Estimates for ideal, clean interfaces

With surrogate r2SCAN+rVV10, we obtain for the interface between Pt(001) and B-type pentoxide-structured Ta2O5(110) (remark: this method failed a lab check: a work of adhesion's change between two substrates) a work of separation W_sep of 1.2 J/m².
Calculations on orthorhombic Sc2S3(001) on TiO2(101) (I4_1/amd) with surrogate r2SCAN+rVV10 yield a work of separation W_sep of 1.1 J/m².
Calculations on orthorhombic Cu3Ge(001) on tetragonal WO3(001) with surrogate r2SCAN+rVV10 (remark: this method failed a lab check: work of separation) yield a work of separation W_sep of 0.7 J/m².
Calculations on tetragonal BaNb4O6(001) on cubic BP(100) with surrogate r2SCAN+rVV10 (remark: this method failed a lab check: work of separation) yield a work of separation W_sep of 1.7 J/m².
Calculations on tetragonal TaP(001) on cubic Mo3Ge(100) with surrogate r2SCAN+rVV10 yield a work of separation W_sep of 4.9 J/m².
Calculations on tetragonal MoSi2(001) on orthorhombic BiVO4(010) with surrogate r2SCAN+rVV10 (remark: this method failed a lab check: work of separation) yield a work of separation W_sep of 1.9 J/m².
Calculations on cubic Cu3Au(110) on hexagonal MoTe2(0001) with surrogate r2SCAN+rVV10 (remark: this method failed a lab check: work of separation) yield a work of separation W_sep of 1 J/m².
With surrogate r2SCAN+rVV10, we obtain for rhombohedral SbI3(0001) on cubic BeSe(111)A a work of separation W_sep of 0.4 J/m².